# Predictions of a model fitted to DFT for possibly hypothetical materials (not simulated directly)

ML-r2SCAN meta-GGA gives the In_P + P_In antisite pair in InPO4 (indium orthophosphate) [No. 13] (charge: 0) an energy cost of swapping two nearby atoms of 5.0 eV.
ML-r2SCAN meta-GGA gives Nb2FeOsSb2 [P-4b2] a mh of 1.0 m_0.
ML-HSE06 hybrid DFT predicts that TbYb2O5 [No. 55] has an ion-clamped dielectric constant of 4.2.
ML-r2SCAN meta-GGA gives the FeNi2Ir(110) surface [No. 119] a workfunction of 4.6 eV.
ML-r2SCANh predicts that Cu2InSiSe2Te2 [C2] has an ion-clamped dielectric constant of 9.
ML-r2SCAN meta-GGA predicts that HfSi/Al2O3 (remark: a learned potential made the glass) has an unrelaxed work of adhesion of 2.0 J/m².
ML-r2SCAN meta-GGA predicts that Ga2NbMoO6 [R3] has a bulk modulus K of 138 GPa.
ML-r2SCAN meta-GGA gives ZrTi2In2Pd2P4 [No. 6] a G of 46 GPa.